Estimates, from a fitted model

# ML-estimated total thermal conductivity [W/(m K)]; ML-estimated volume modulus [gigapascals]
YGa3Ge2.8Sn0.2 is 14, 70
Ir0.9Sn0.1O2 is 61, 291
CeWBO6 is 3.3, 118
La1.9Y0.1O3 is 2.8, 116
Ca3MgSb2O9 is 3.0, 144
In1.17Ag0.83Se2.7 is 0.9, 41.8
SeF4 is 1.3, 10.8
Ag3TmP7 is 1.6, 77
Ag0.95Mg0.05 is 260, 101
ReCuSr2O6 is 1.8, 133
SnS0.04Se0.96 (Pnma) is 1.3, 33.2
AlTe is 7.9, 27.9
Ga5LiS8 (Fd-3m) is 2.6, 71
NiZrGe is 6.7, 160
Ca5As12Rh19 is 12, 149
Fe2Se3 is 3.0, 34.4
SrSbPbS3Cl is 0.62, 32.7
MgYb0.02Ti0.05Si0.95O0.03N2 is 16, 173
Zn2.6Cd0.4P2 is 2.3, 71
ZnSiAsP is 12, 86
InY3S6 is 1.8, 75
La2SeF4 (R-3m) is 3.0, 82
Sm5Hg2Te1.6Se0.4 is 3.6, 57
Cl9Nb2Se4Tl5 is 0.46, 22.4
Cs2YScF8 is 1.6, 45.9
WTe0.1S1.9 is 54, 58
Al2Cd5Te8 is 1.4, 35.1
Sr8Si3Sb5 is 1.4, 39.1
Ba0.74Sr0.26F2 is 3.1, 59
CuAsF5 is 1.0, 16.8
Ga2Zn0.6Ni0.4O4 is 5.1, 196
CrErN3 is 6.9, 150